Estimated by a model fitted to DFT

PtTe(0001)/tetragonal YSi2(001) interface | ML-estimated r2SCAN+rVV10 | work of separation: 0.68 J/m²
Ca(111)/MnPS3(001) interface | ML-estimated r2SCAN+rVV10 (remark: this method failed a lab check: work of separation) | work of separation: 1.84 J/m²
P4/mmm TaRu(101) on P3121 IrGe4(10-11) | ML-estimated r2SCAN+rVV10 | work of separation: 3.35 J/m²
VNi3(101)/ZrMo2(110) interface | ML-estimated r2SCAN+rVV10 | work of separation: 5.34 J/m²
RbLuS2(0001)/tetragonal PbTiO3(100) interface | ML-estimated r2SCAN+rVV10 | work of separation: 0.34 J/m²
ZrTe2(0001)/CaCd2Sb2(0001) interface | ML-estimated r2SCAN+rVV10 (remark: this method failed a lab check: work of separation) | work of separation: 0.43 J/m²
P42/mnm TaO2(101) on Pbca ZnAs(001) | ML-estimated r2SCAN+rVV10 (remark: this method failed a lab check: work of separation) | work of separation: 1.17 J/m²
P4/mmm Sr2Nb5O9(001) on I4/mcm Zr2Si(001) | ML-estimated r2SCAN+rVV10 | work of separation: 2.82 J/m²
P4/mmm FePt(001) on Pm-3m SrHg(110) | ML-estimated r2SCAN+rVV10 | work of separation: 2.55 J/m²
P4/mbm Nb3B2(110) on Im-3m Nb(110) | ML-estimated r2SCAN+rVV10 | work of separation: 5.44 J/m²
Pd4S(001)/Ag2F(10-10) interface | ML-estimated r2SCAN+rVV10 | work of separation: 1.95 J/m²
NbIr(101)/monoclinic Ga2O3(100) interface | ML-estimated r2SCAN+rVV10 (remark: this method failed a lab check: work of separation) | work of separation: 1.97 J/m²